These calculated values have been blurred a little, so none is exact.

[approximate HSE06] The migration barrier (within the (0 0 1) plane) for interstitial F (Fᵢ) diffusion in hexagonal lanthana (P-3m1, -1 charge state) is 0.64 eV.
With approximate PBE0, the binding energy (positive if they attract) (F_O(+1) + N_O(-1) → F_O–N_O(0)) for a N dopant on an O site complexed with a F dopant on an O site in theta-aluminum oxide is 1.28 eV.
The table lists the approximate r2SCAN (VASP, relaxed) segregation energy from the bulk for the arsenic impurity in a cavity of the amorphous Ti₀.₅₀Si₀.₅₀ overlayer at its contact with the silicon substrate (site 3, neighbouring 2 Ti and 6 Si, sample 6) as about 0.27 eV.
The table lists the approximate r2SCAN+rVV10 with HSE06 band edges electron barrier from the lower sheet into the upper for HgI₂/SnS bilayer as about -0.7 eV.
Note that the approximate r2SCAN (Ansatz, on a learned potential's structure, mesh ang: 32) segregation energy per defect for a Mo Σ3(111) grain boundary with O at interstitial site 2 (2-fold supercell) is about -2.36 eV.
With the approximate r²SCAN functional, the migration barrier (within the (-1 0 2) plane) for interstitial Ca (Caᵢ) diffusion in monoclinic hafnia (P2₁/c, +2 charge state) works out to about 2.11 eV.
The predicted activation energy of diffusion for Zn migration by the vacancy mechanism in Ag (Fm-3m, fcc, on Ag's site, paired with a vacancy of Ag), using approximate r²SCAN, is 1.7 eV.
We report the approximate r²SCAN upper bound on the migration barrier (in all three dimensions) for vacancy-assisted diffusion of substitutional Cr on Ti sites in hcp titanium (P6₃/mmc) as 0.7 eV.
The predicted transition level above valence band (+5/+3) for a Ta dopant on a Hf site complexed with a N dopant on an O site in monoclinic hafnia (remark: the host may rearrange around N_O–Ta_Hf(+5)), using approximate r²SCAN, is about 0.41 eV.
Approximate r²SCAN migration barrier (in all three dimensions) for interstitial Mn (Mnᵢ) diffusion in bixbyite scandia (Ia-3, +3 charge state, unpaired electrons: 4): 0.5 eV.
Going by approximate r²SCAN, the transition level above valence band (-1/-3) for an O monovacancy complexed with a Si dopant on a Sc site in cubic scandia (Ia-3) should be 4.7 eV.
